LaMg [P4/nmm, No. 129]; ML-DFT (r2SCAN); estimated band-gap energy 0.00 eV